Surrogate-model predictions (not simulated directly):

N₂₃Sc₆Zr₁₈ (Pmmm), neutral N vacancy (VN), at the N-rich extreme
functional: ML-DFT (r2SCAN)
defect formation energy: 2.67 eV

amorphous Si40Ta34Mg16Al10 oxynitride with 20% N
functional: ML-DFT (r2SCAN)
remark: a learned potential made the glass
static k value: 10.6

ZrS₂(0001) [P3̄m1] on top of InAs(100) [F4̄3m]
functional: ML-r2SCAN+rVV10 with HSE06 band edges
valence band discontinuity ΔE_v (positive if higher in ZrS₂): -1.29 eV

Cd2SnTe2Se2 (R3)
functional: ML-r2SCAN+rVV10
shear modulus G: 13.2 GPa

K12SrY13SbS25 (P1), neutral S vacancy, S-rich
functional: ML-DFT (r2SCAN)
defect formation energy: 5.16 eV

Bi₄HfO₁₃V₂ (Pa3̄)
functional: ML-DFT (r2SCAN)
static dielectric constant: 37.6

K5AgAs2 (Pmm2), neutral Ag vacancy, Ag-rich
functional: ML-DFT (r2SCAN)
defect formation energy: 1.17 eV

K2Na2OBr2 (I4/mmm), (301) surface
functional: ML-DFT (r2SCAN)
IP: 3.07 eV

CeFMgO₂ (R3m)
functional: ML-DFT (r2SCAN)
bulk modulus B: 125 GPa

Ru(0001) on SiC(110) (zinc blende structure)
functional: ML-r2SCAN+rVV10 with HSE06 band edges
electron injection barrier: 0.75 eV

AlAsHf₄Mn₂ (P3̄m1)
functional: ML-DFT (r2SCAN)
formation energy per atom: -0.38 eV per atom

Ag₆EuSr₅ (Immm)
functional: ML-DFT (r2SCAN)
Drude plasma energy ħΩ_p: 3.92 eV

CrO3 (Pnma)
functional: ML-r2SCAN and r2SCAN+rVV10
high-frequency relative permittivity: 4.50

Nb₃O₁₂Pu₃Y₂ (Ia3̄)
functional: ML-r2SCAN+U
bulk modulus B: 157 GPa

amorphous Zr62N38 oxide
functional: ML-r2SCAN+rVV10
remark: a learned potential made the glass
Young modulus: 100 GPa

NbClF (P63mc), (21-30) surface
functional: ML-r2SCAN+rVV10
IP: 4.32 eV

CaGe4Te5 (I4/mmm), (110) surface
functional: ML-r2SCAN+rVV10
IP: 4.47 eV

RbHoS₂(0001) [R3̄m] on top of GaAs(100) [F4̄3m]
functional: ML-r2SCAN+rVV10 with HSE06 band edges
remark: 4f levels left out
valence band discontinuity ΔE_v (positive if higher in RbHoS₂): 0.53 eV

Ge₂H₅N₄O₃PZn (C2/c)
functional: ML-r2SCAN+rVV10
electron effective mass: 0.80 mₑ

AuGaSn (P4/nmm)
functional: ML-DFT (r2SCAN)
intrinsic resistivity at 300 K: 19.2 uOhm cm

Ta₂GaC(0001) [P6₃/mmc] contact to ZnSb₂O₆(100) [P4₂/mnm], lattice match 2
functional: ML-r2SCAN+rVV10 with HSE06 band edges
remark: this method failed a lab check
electron injection barrier: -0.57 eV

CoIr₃ (Pmmm)
functional: ML-DFT (r2SCAN)
shear modulus G: 182 GPa

Bi₃Ir on top of a-ZrO₂
functional: ML-DFT (r2SCAN)
remark: a learned potential made the glass; this method failed a lab check
effective work function (EWF): 4.30 eV

MoN on InAlAs2(110)
functional: ML-DFT (r2SCAN)
γ_int: -2.47 J/m^2